Predictions of a model fitted to DFT for known or invented materials

At the ML-HSE06 level, the Ca3P4Pr2(221) surface (Pnnm) (from the bulk band edges) (remark: 4f levels left out) shows an ionization energy of 3.4 eV.

At the ML-r²SCAN level, amorphous Y54Si41Al5 oxide (remark: a learned potential made the glass) shows an estimated gap with tail states of 4.6 eV.